| Crystal | Theory | Remark | Reversible work per unit area to separate the interface into two free surfaces [J/m^2] |
|---|---|---|---|
| Al₃Sc(111) bonded to TiSi(210) (FeB structure) | ML-r2SCAN+rVV10 | this method failed a lab check | 2.38 |
| CuAu(101) bonded to Nb-terminated NbB₂(0001) (aluminium diboride structure) | ML-r2SCAN+rVV10 | this method failed a lab check | 4.06 |
| Ti(0001) bonded to SrMoO₃(110) (cubic perovskite structure) | ML-r2SCAN+rVV10 | this method failed a lab check | 3.87 |
| CuPd(110) bonded to MgF₂(100) (rutile structure) | ML-r2SCAN+rVV10 | this method failed a lab check | 0.39 |
| Ta(110) bonded to V₂C(111) (ζ-Fe2N structure) | ML-r2SCAN+rVV10 | this method failed a lab check | 4.56 |
| Ni(001) bonded to N-terminated Ta₂N(0001) (ε-Fe2N structure) | ML-r2SCAN+rVV10 | this method failed a lab check | 3.11 |
| W(110) bonded to GeO₂(110) (rutile structure) | ML-r2SCAN+rVV10 | this method failed a lab check | 2.04 |
| Pb(111) bonded to N-terminated TaN(10−12) (tungsten carbide structure) | ML-r2SCAN+rVV10 | this method failed a lab check | 0.90 |